{"compound": "Ge1 Rh1 Si2 Y1", "space_group": "No. 129", "method": "ML-r2SCAN", "daylight transmittance of a 10 nm film [%]": 21.5}